Neither calculated nor measured, every value below is a machine-learned model's estimate of what the named method would find. Some random noise has been added.

As for the Fe_Si–La_Ge center in zinc-blende SiGe (an ordered alloy), the binding energy of the complex (positive means attraction) for neutral defects with surrogate HSE06 hybrid DFT comes out at 1.61 eV.
With the surrogate HSE06 hybrid DFT functional, the vacancy-dopant cluster binding energy (amount by which the neutral cluster lies below all its isolated neutral parts) for a single Te2Si2V defect in Ge works out to about 4.7 eV.
Checked the surrogate r2SCAN meta-GGA relaxed separation energy per unit area for the K(110)/LaB6(111) interface with 2.50 ML of chlorine (remark: not checked against measurements) and got 0.7 J/m^2.
Based on surrogate r2SCAN+rVV10, the relaxed work of adhesion for an interface holding an amount of hydrogen equivalent to 0.21 ML between Nb(110) and HfSi(210) (remark: this method has passed no lab check, and failed one on pairs that react) is estimated at 3.6 J/m^2.
Using surrogate HSE06 hybrid DFT, we find that the pair binding energy (neutral defects, positive means attraction) for Cl on N's site next to interstitial Pd in wurtzite AlN (P63mc) is 1.04 eV.
Our surrogate HSE06 hybrid DFT estimate of the pairing energy for neutral pair from neutral constituents (energy released on pairing) for the Se_As–Al_i complex in cubic boron monoarsenide is about 0.31 eV.
Here the work of separation (relaxed, with the impurity staying on whichever surface gives the lower energy) for the Pb(001)-on-Si-terminated Mo3Si(110) interface carrying 4.0e14 carbon atoms per square centimetre (remark: not checked against measurements) is given by surrogate r2SCAN meta-GGA as 0.9 J/m^2.
Result for the sulfur-on-Si substitution at an interface site in the amorphous HfSiO4/Si(001) stack (remark: an idealized interface; a learned potential made the glass), surrogate r2SCAN meta-GGA level, interfacial segregation energy (energy at the preferred interface site, taking the semiconductor interior as zero): -0.89 eV.
Entry for the zinc–sodium complex (Zn_Ga–Na_i) in GaSb-I: surrogate HSE06 hybrid DFT pair binding energy (neutral defects, isolated defects minus complex) = 1.2 eV.
For an extra cobalt atom on the monolayer with one chromium atom in place of a host Mo atom as its nearest neighbour in 1L-MoSe2, the surrogate HSE06 hybrid DFT pair dissociation energy (energy needed to split the neutral pair into isolated neutral defects) is 2.3 eV.
The interfacial work of separation (both surfaces relaxed, impurity retained by the one that binds it more strongly) for Ag(001) deposited over 3.8 atoms of hydrogen per square nanometre on SrMoO3(110) (remark: not checked against measurements), according to surrogate r2SCAN meta-GGA, is about 0.5 J/m^2.
